| Formula | Space group | Functional | Mean ε2 over 800–2500 nm (interband only, no Drude term) |
|---|---|---|---|
| monoclinic TiNbAu₆ | C2/m, no. 12 | ML-r²SCAN | 38 |
| cubic CaHfFe₄ | F4̄3m, no. 216 | ML-r²SCAN | 39 |
| orthorhombic Ta₁₂Bi₃Sb | Pnna, no. 52 | ML-r²SCAN | 40 |
| tetragonal Al₂Zn₁₅InN₂ | P4/mbm, no. 127 | ML-r²SCAN | 73 |
| tetragonal Ce₂MgZnBi₄ | I4̄m2, no. 119 | ML-r2SCAN+rVV10 | 21 |
| orthorhombic Mg₉TaIr₉Pt₇Au₃ | Amm2, no. 38 | ML-r²SCAN | 46 |
| Cu7NiSbPd3Rh | P2221 | ML-r²SCAN | 45 |
| Au7Hg | P-6m2 | ML-r²SCAN | 23 |
| tetragonal Sc₅Au₂Sn | I4/mcm, no. 140 | ML-r²SCAN | 37 |
| rhombohedral BaNi₂P₂ | R32, no. 155 | ML-r²SCAN | 26 |
| tetragonal Ba₂Ag₄Ga₃Sn | P4̄m2, no. 115 | ML-r²SCAN | 39 |
| tetragonal Y₂PtRu₃In₄ | P4̄m2, no. 115 | ML-r²SCAN | 39 |
| monoclinic Sc₂Pd₈Ga | C2/m, no. 12 | ML-r²SCAN | 37 |
| cubic CaLaAuGa | F4̄3m, no. 216 | ML-r²SCAN | 26 |
| orthorhombic MnAl₁₄InPd₄ | Pbam, no. 55 | ML-r²SCAN | 47 |
| rhombohedral Sr₃Mg₇Ag₂ | R3̄m, no. 166 | ML-r²SCAN | 39 |
| Cr6O5 | C2/m | ML-r²SCAN | 21 |
| tetragonal Ba₂AgPt₃As₄ | P4̄m2, no. 115 | ML-r²SCAN | 29 |
| monoclinic Sr₂Cu₂Pb | C2/c, no. 15 | ML-r²SCAN | 36 |
| rhombohedral LaPd₄In₂Sn | R3̄m, no. 166 | ML-r²SCAN | 32 |
| InSc2Te4 | I-42d | ML-r2SCAN+rVV10 | 5 |
| orthorhombic Sc₅RuPt₂ | Pbam, no. 55 | ML-r²SCAN | 37 |
| tetragonal Ba₈In₃Ag₁₆Bi₁₃ | P4̄m2, no. 115 | ML-r2SCAN+rVV10 | 19 |
| tetragonal MgSc₅Ga₈ | I4̄, no. 82 | ML-r²SCAN | 46 |
| cubic MgLiAuGa | F4̄3m, no. 216 | ML-r²SCAN | 19 |
| Zr5Si3P | P63/mcm | ML-r2SCAN+rVV10 | 30 |
| tetragonal Ba₂IrPd | I4/mmm, no. 139 | ML-r2SCAN+rVV10 | 11 |
| V6Cr6MoRu3 | P42/mmc | ML-r²SCAN | 49 |
| monoclinic ZrTi₂ | C2/m, no. 12 | ML-r²SCAN | 50 |
| monoclinic Lu₂Bi₃Si | Cm, no. 8 | ML-r²SCAN | 29 |
| HgAu2InS4 | I222 | ML-r2SCAN+rVV10 | 4 |
| CaSc3Pt4 | P4/mmm | ML-r²SCAN | 20 |